| formula | symmetry | theory | remark | predicted E_g [eV] |
|---|---|---|---|---|
| Rh2Br8F | I-43d, No. 220 | ML-HSE06 | - | 0.0 |
| Ti4WMoBi2 | P4/mmm | ML-HSE06 | - | 0.0 |
| IrSiO4 | P21, No. 4 | ML-HSE06 | - | 0.9 |
| Li2SrS2 | I4/mmm | ML-HSE06 | - | 3.6 |
| LuThTa4Al2Se10 | C2/m | ML-HSE06 | - | 0.5 |
| Ga3Al5O12 | Pm, No. 6 | ML-HSE06 | - | 5.4 |
| RbSmW2O8 | P21/c, No. 14 | ML-HSE06 | 4f levels left out | 5.3 |
| CaGa2Ge2P2 | R-3m | ML-HSE06 | - | 0.6 |